Q: What does ML-r2SCAN+rVV10 with HSE06 band edges give for trigonal SrMg2N2(0001)/cubic KMnF3(100)?
A: The barrier height for holes going from the film to the substrate is 1.69 eV.

Q: What does ML-r2SCAN+rVV10 with HSE06 band edges give for F-43m InSb(111)A on Pnma PbBr2(100), fit 3?
A: The barrier height for holes going from the film to the substrate is 2.51 eV.

Q: What does ML-r2SCAN+rVV10 with HSE06 band edges give for tetragonal Ga2AsP(100) [zincblende (110)]/orthorhombic InI(010)?
A: The barrier height for holes going from the film to the substrate is 0.02 eV.

Q: What does ML-r2SCAN+rVV10 with HSE06 band edges give for cubic KMgF3(100)/Ruddlesden-Popper Ba2ZrS4(001)?
A: The barrier height for holes going from the film to the substrate is -4.59 eV.

Q: What does ML-r2SCAN+rVV10 with HSE06 band edges give for cubic NaBr(100)/orthorhombic ScAlN2(100) [wurtzite (11-20)]?
A: The barrier height for holes going from the film to the substrate is -2.31 eV.

Q: What does ML-r2SCAN+rVV10 with HSE06 band edges give for rhombohedral Cs2O(10-14)/cubic Cu3TaSe4(110)?
A: The barrier height for holes going from the film to the substrate is 0.93 eV.

Q: What does ML-r2SCAN+rVV10 with HSE06 band edges give for rhombohedral InGaZnO4(11-20)/orthorhombic Sb2S3(100)?
A: The barrier height for holes going from the film to the substrate is -1.61 eV.

Task: estimate the ML-r2SCAN+rVV10 with HSE06 band edges result for orthorhombic Ca2SnO4(010)/zircon-type ZrSiO4(110), fit 2.
Answer: barrier height for holes going from the film to the substrate 0.59 eV

Task: estimate the ML-r2SCAN+rVV10 with HSE06 band edges result for cubic C(110)/orthorhombic BaTiO3(010).
Answer: barrier height for holes going from the film to the substrate 1.85 eV

Task: estimate the ML-r2SCAN+rVV10 with HSE06 band edges result for monoclinic Nb2O5(111)/rhombohedral YI3(0001).
Answer: barrier height for holes going from the film to the substrate -1.45 eV

Task: estimate the ML-r2SCAN+rVV10 with HSE06 band edges result for perovskite LaLuO3(001)/cubic InP(110).
Answer: barrier height for holes going from the film to the substrate -1.85 eV

Q: What does ML-r2SCAN+rVV10 with HSE06 band edges give for L-Mg2NF(101)/cubic BaSnO3(100), fit 3?
A: The barrier height for holes going from the film to the substrate is 1.53 eV.